Estimates, from a fitted model

For each compound: ML-estimated highest phonon frequency [cm⁻¹]; ML-estimated modulus of rigidity [gigapascals]; ML-estimated Debye temperature [K]
Cs3NbS8 = 501 8 162
CrGeTl3 = 203 16 129